Neural-network predictions for known or invented materials (not simulated directly).

In2Ca5P6 (space group Pbam, orthorhombic) by ML-r²SCAN shifted to the HSE06 gap → estimated absorption onset relative to the band gap 0.525 eV
Gd3SbRuF16 (space group P21/c) by ML-r²SCAN shifted to the HSE06 gap → estimated absorption onset relative to the band gap 0.142 eV